IrLa₂O₅ (#19) by ML-r2SCAN meta-GGA -> volume 14 Å³/atom
Cr₂Sc₃Li₄C₆ (#12) by ML-r2SCAN meta-GGA -> volume 11 Å³/atom